Formula & Space group & Functional & rms electron group velocity at EF [×10⁵ m/s] \\
\hline
As₄HfRh₄Ti₂ & Pm & ML-r2SCAN & 1.7 \\
Cu6La5Si & Cmmm & ML-r2SCAN & 3.3 \\
AlBa₆Sn₂ & Immm & ML-r2SCAN & 2.4 \\
Al₂As₄LaNb₅P & P4/nmm & ML-r2SCAN & 4.0 \\
Sb4As2Te3 & P-1 & ML-r2SCAN+rVV10 & 4.4 \\
Mn₂TeY₅ & I4/mcm & ML-r2SCAN & 2.0 \\
Ba₃Ge₄LaPd₈Si₄ & P4/nmm & ML-r2SCAN & 4.6 \\
Li2Zn7Cu3 & P2/m & ML-r2SCAN & 10 \\
Ir₅Mn₅Si₆ & Amm2 & ML-r2SCAN & 2.8 \\
Ga₂NiZn₆ & P-62m & ML-r2SCAN & 10 \\
AuBMg & Cmcm & ML-r2SCAN & 10 \\
ZrTiNi2Sb4 & P4/nmm & ML-r2SCAN & 4.1 \\
Sc4PdC3 & Pmm2 & ML-r2SCAN & 3.1 \\
Ag₂Ca₃Si₄Zn₂ & P-3m1 & ML-r2SCAN & 5.7 \\
Cu2SbPPt4 & I4/mmm & ML-r2SCAN & 6.6 \\
Ba2Ru2Zn2N & C2/m & ML-r2SCAN & 3.9 \\
IrMg₃Sn₃ & P6₃/mmc & ML-r2SCAN & 7.1 \\
Au₉Ca₆CuGaMg₄ & P-1 & ML-r2SCAN & 5.5 \\
CGaIr₂Mn & P3m1 & ML-r2SCAN & 3.7 \\
MoTaTi₃ & C2/m & ML-r2SCAN & 2.4 \\
CaPdRhZn & P1 & ML-r2SCAN & 5.1 \\
Cr₆Ga₆Hf & Imm2 & ML-r2SCAN & 2.1 \\
Al₃Dy₃Pt₅Ru₂ & Pnma & ML-r2SCAN & 2.8 \\
CCr₂Ti₂ & R-3m & ML-r2SCAN & 3.0 \\
Cu₃NiSc₄ & P4/mmm & ML-r2SCAN & 5.2 \\
Au₂BaCaNi & I-4m2 & ML-r2SCAN & 4.5 \\
Al₁₆Rh₃TiZr₃ & C2/m & ML-r2SCAN & 4.5 \\
La2PdAg3In4 & P-4m2 & ML-r2SCAN & 5.3 \\
Y3GaSiGe2 & P-43m & ML-r2SCAN & 3.9 \\
NiPdSb₂V₁₂ & R-3 & ML-r2SCAN & 1.4 \\
AsAu₂Pd₈ & P4/mmm & ML-r2SCAN & 4.5 \\
NdNi₂Ti₅ & Immm & ML-r2SCAN & 2.4 \\